Compound & Space group & Method & Result \\
\hline
AlRbS3 & No. 9 & ML-r²SCAN shifted to the HSE06 gap & RI (long-wavelength limit) 1.97 \\
AgU & No. 63 & ML-r²SCAN & P-wave velocity VP 3.11 km/s \\
ZrCu6Si3Pt4 & No. 6 & ML-r²SCAN & smallest principal value of unscreened ħω_p 2.73 eV \\
Ca2ICl3 & No. 164 & ML-r²SCAN+rVV10 shifted to the HSE06 gap & 589 nm refractive index 1.77 \\
double perovskite MnCoY2O6 & - & ML-r²SCAN+U & universal anisotropic index 0.181 \\
Li4Al3GaO8 & I41/amd & ML-r²SCAN & polaron binding energy for electrons 192 meV \\
Hf2Zn3Al4 & Fmmm & ML-r²SCAN & hyperbolic bandwidth 0.000 eV \\
Zn2Ga2Pt11 & Immm & ML-r²SCAN & universal anisotropic index 0.42 \\